Estimates, from a fitted model

For each compound: ML-estimated highest zone-center phonon frequency [meV]; ML-estimated bulk modulus B [GPa]; ML-estimated total thermal conductivity [W/(m K)]; ML-estimated volume per atom [Å³/atom]
BaMg2Al2N4: 96.7 120 3.7 12.94
HgSn(GeO3)3: 117 120 3.2 13.85
PrAl3B4O12: 171 180 6.1 9.19
SiAg4Br8: 49.1 21 0.20 27.8
Cd2CoO3: 58.3 150 4.2 11.88
CeHfGe2: 28.5 100 9 21.6
Li3FeO3: 88.8 90 5.1 9.56
Tm2Hf2Se2O5 (I4/mmm): 78.9 120 2.7 16.14
InAs0.89P0.11: 36.3 60 11 27.6
Na2PtN2 (P-3m1): 97.7 64 6.7 13.90
Sn0.96C0.04Te2Pb: 5.89 39 1.6 32.3
LaSnH24C6Se12N6 (P-1): 361 12 1.4 14.86
K4ZnSb2: 34.6 14 1.2 41.9
SrNi0.95Sb0.05O3: 82.5 100 3.2 11.87
NdMgGe2: 33.3 70 15 21.6
RbNbGe3S9: 61.1 22 1.0 25.3